Surrogate-model predictions

Q: What does surrogate HSE06 give for a single Ca atom replacing B and a single Sn atom replacing B on neighbouring sites in c-BN (remark: shallow levels aren't counted)?
A: The transition level above valence band (0/-2) is 5.56 eV.

Q: What does estimated HSE06 give for Ni on Al's site next to a vacancy of Al in alpha-Al2O3 in R-3c (remark: shallow levels aren't counted)?
A: The transition level above valence band (+2/+1) is 0.64 eV.